Please note that all values here are machine-learned estimates of the indicated method's results, not actual calculations or measurements. Some random noise has been added.

The estimated r2SCAN result for the interface segregation energy (referenced to the dopant inside the semiconductor, negative if the best interface site attracts it) of one Sn atom in place of a host Ge atom where Hf2Ni (relaxed from COD 1524523) meets Ge(001) (remark: an idealized interface) is about -0.3 eV.
The impurity-modified work of separation for Cu(001) on CaF2(111) (fluorite structure) with O at a coverage of 1/4 ML trapped beneath the film (remark: not checked against measurements), according to estimated r2SCAN, is 0.44 J/m².
Checked the estimated HSE06 defect binding energy (pair and separate parts all uncharged, positive means bound) for the Sc interstitial and the W_i defect on neighbouring sites in 3C-SiC and got about 3.24 eV.
For Pd(001) on CdF2(111) (fluorite structure) with H at a coverage of 1/4 ML trapped beneath the film (remark: not checked against measurements), the film-substrate work of separation (including relaxation, with the impurity remaining on the surface where it is more stable) at the estimated r2SCAN level of theory is 0.72 J/m2.
Based on estimated HSE06, the defect-defect binding energy for a complex of interstitial Ru and substitutional C on the As site at nearest-neighbour separation in zinc-blende BAs (remark: all defects neutral) is estimated at 2.96 eV.
